Machine-learning estimates, not calculations

- TiO2 (P42/mnm), +1 state of F in interstitial configuration, rutile: ML-predicted r2SCAN rate-limiting migration barrier 1.54 eV
- Al2O3 (R-3c), W on the Al site paired with a Al vacancy in charge state -3, corundum: estimated r2SCAN energy barrier for diffusion (excluding formation) 2.9 eV
- GeO2 (P3121), diffusing Mo interstitials with charge +1, α-quartz: ML-HSE06 diffusion barrier 0.86 eV
- AlN, S(N) diffusing via V(N) carrying total charge 0, wurtzite: ML-predicted r2SCAN migration energy 5.25 eV